{"formula": "ReIn₂Al₉As₃P₁₈", "sg": "C2/m, #12", "xc": "ML-r2SCAN meta-GGA", "electronic contribution to the dielectric constant": 11.0}
{"formula": "a-Nb₀.₅₄Ta₀.₂₈Ti₀.₁₈Ox", "xc": "ML-r2SCAN+rVV10", "remark": "a learned potential made the glass", "density (d) [g cm⁻³]": 5.12}
{"formula": "CaMg₂Sb₂(101̄1) covered by InGaO₃(112̄0)", "xc": "ML-r2SCAN+rVV10", "remark": "this method failed a lab check", "ideal work of separation [J/m²]": 1.50}
{"formula": "AgWP₂O₈", "sg": "C2/m, #12", "xc": "ML-r2SCAN+U", "hole effective mass mh* [m₀]": 8.5}
{"formula": "NNi₂ScO₆", "sg": "R3, #146", "xc": "ML-r2SCAN+U", "electron effective mass [m₀]": 5.4}
{"formula": "monolayer GaS on Al(100)", "xc": "ML-r2SCAN+rVV10 with HSE06 band edges", "remark": "this method failed a lab check", "φBn [eV]": 0.84}
{"formula": "MnGe₂PbO₈", "sg": "Cmce, #64", "xc": "ML-r2SCAN meta-GGA", "average lattice thermal conductivity κL at room temperature without isotope scattering (Boltzmann transport equation, r2SCAN) [W m⁻¹ K⁻¹]": 12.1}
{"formula": "Pd₄Lu₅La₃", "sg": "Pmm2, #25", "xc": "ML-r2SCAN meta-GGA", "compression modulus [GPa]": 61}